Pmmn Cu3Al(001) on Ia-3 Tm2O3(110) was studied in ML-r2SCAN+rVV10 with HSE06 band edges (remark: this method failed a lab check; 4f levels left out), where its Schottky barrier to the conduction band equals 1.89 eV.
lithium lanthanum double tungstate [P-1, #2] was studied in ML-r2SCAN (remark: without LO-TO splitting), where its highest-frequency Γ mode without LO–TO splitting equals 941 cm^-1.
Within ML-r2SCAN+rVV10, a dilute Bi solute in As [R-3m] is found to have a solution enthalpy referenced to the pure solute element of 0.65 eV.
Within ML-r2SCAN, TmCo4O [P6/mmm] is found to have an unscreened plasma frequency of 3.23 eV.
Within ML-r2SCAN+rVV10 with HSE06 band edges, neodymium substituting for strontium in Sr6SeS5 [C2/m, #12] (in the growth limit that most favours this defect) (remark: further charges may be stable) is found to have a formation energy (EF = Eg/2) of -0.95 eV.
Pb(001) on W-ended W2B(001) (CuAl2 structure) was studied in ML-r2SCAN+rVV10 (remark: this method failed a lab check), where its work of separation (WoS) equals 2.43 J m-2.
RbYF4 [Cmmm, #65] was studied in ML-r2SCAN, where its effective mass (holes) equals 6.8 m0.
NaTaO3 [R-3c] (at 300 K) was studied in ML-r2SCAN, where its κL (isotopically pure) equals 5.5 W/mK.
Within ML-r2SCAN, the (111) surface of BaY6Cu8Si2Au8 [P4/mmm] is found to have an E_surf of 1.06 J m-2.
Within ML-r2SCAN, AgPbAuO4 [P2/m, #10] is found to have a heat of formation of -0.45 eV per atom.
La3Os2O10 [C2/m, #12] was studied in ML-r2SCAN, where its electron effective mass equals 6.3 m0.
Y3AsSe3 [I4132, #214] was studied in ML-r2SCAN, where its effective mass (holes) equals 0.74 m0.
amorphous Se-Ga-Ge (13 at.% Ga and 4 at.% Ge, balance Se) was studied in ML-r2SCAN+D3 (remark: a learned potential made the glass), where its energy of formation equals -0.14 eV per atom.
Within ML-HSE06 + spin-orbit coupling, the CdTe/HgxZn1−xTe (x = 0.625) heterojunction, strained to CdTe (110) (remark: this method failed a lab check) is found to have a band offset VBM(CdTe) − VBM(Hg0.625Zn0.375Te) of -0.37 eV.
Nb2Zn [P-31m, #162] was studied in ML-r2SCAN (remark: without LO-TO splitting), where its highest-frequency Γ mode without LO–TO splitting equals 265 cm^-1.
Within ML-r2SCAN+rVV10, PdBi2/ML MoSSe (S side down) is found to have an unrelaxed interfacial cleavage energy of 0.40 J m-2.